Calculated results with some random noise added

With approximate HSE06, we obtain for a complex of B replacing a Si atom and P replacing a Si atom in β-Si3N4 a transition level below conduction band (+1/0) of 5.1 eV. Calculations on Li at a site normally held by Ga directly beside a single Ca atom replacing Ga in β-Ga2O3 with approximate HSE06 yield a -2/-3 transition level relative to the CBM (downward) of 1.92 eV. Calculations on a complex of substitutional Li on the Al sublattice and a S_N substitution in wurtzite AlN with approximate HSE06 yield a transition level below conduction band (+2/+1) of 5.02 eV. Calculations on a beryllium atom occupying a silicon site in 3C-SiC [F-43m] with approximate HSE06 yield a E_C − ε(-1/-2) of 1.03 eV. With approximate HSE06, we obtain for the H_i defect adjacent to one Mg atom in place of a host Al atom in corundum (Al2O3) a ε(0/-2) measured down from the conduction band edge of 2.08 eV. Calculations on the F_O-Ga_Hf complex in HfZrO4 [Pc] (an ordered alloy) with approximate HSE06 yield a ε(+1/0) measured down from the conduction band edge of 4.82 eV. With approximate HSE06, we obtain for a nearest-neighbor pair of substitutional nitrogen on the oxygen sublattice and a N_O substitution in HfO2 [Pca21] a +1/-2 transition level relative to the CBM (downward) of 3.43 eV. Calculations on Bi on Si's site next to Pt on Si's site in silicon with approximate HSE06 (remark: at or just beyond a band edge in HSE06) yield a depth of the +2/+1 level below the CBM of 1.76 eV. Calculations on In substituting for Ge with S occupying one Ge site as its nearest neighbour in germanium with approximate HSE06 yield a CBM-referenced depth of ε(+1/0) of 0.06 eV. With approximate HSE06, we obtain for a Si atom occupying a Sc site in C-type Sc2O3 a CBM-referenced depth of ε(+1/-1) of 0.66 eV.